formula & method & remark & result \\
\hline
barium molybdate (001)/lead fluorobromide (001) & ML-r2SCAN+rVV10 with HSE06 band edges & - & band offset VBM(BaMoO4) − VBM(PbBrF) -0.84 eV \\
copper cadmium tin sulfide (001)/barium stannate (110), coincidence cell 2 & ML-r2SCAN+rVV10 with HSE06 band edges & - & band offset VBM(Cu2CdSnS4) − VBM(BaSnO3) 2.30 eV \\
boron phosphide (110)/magnesium sulfide (100) & ML-r2SCAN+rVV10 with HSE06 band edges & - & band offset VBM(BP) − VBM(MgS) 1.32 eV \\
AlInP2 (100) [zincblende (110)]/zinc gallium telluride (001), coincidence cell 2 & ML-r2SCAN+rVV10 with HSE06 band edges & - & band offset VBM(AlInP2) − VBM(ZnGa2Te4) -0.31 eV \\
tungsten disulfide (0001)/iron diphosphide (101) & ML-r2SCAN+rVV10 with HSE06 band edges & - & band offset VBM(WS2) − VBM(FeP2) 0.19 eV \\
KYS2 (10-14)/copper vanadium selenide (110) & ML-r2SCAN+rVV10 with HSE06 band edges & - & band offset VBM(KYS2) − VBM(Cu3VSe4) -1.05 eV \\
rhombohedral lanthanum aluminate (10-14)/cubic platinum dioxide (110) & ML-r2SCAN+rVV10 with HSE06 band edges & - & band offset VBM(LaAlO3) − VBM(PtO2) -0.76 eV \\
RbSmS2 (10-11)/hexagonal molybdenum ditelluride (0001), coincidence cell 2 & ML-r2SCAN+rVV10 with HSE06 band edges & 4f levels left out & band offset VBM(RbSmS2) − VBM(MoTe2) -0.56 eV \\